Estimates for ideal, clean interfaces

When Pbcn V2C(010) on Pnma Ca2SiO4(100) is calculated with surrogate r2SCAN+rVV10 (remark: this method failed a lab check: work of separation), the separation work is 1.62 J/m².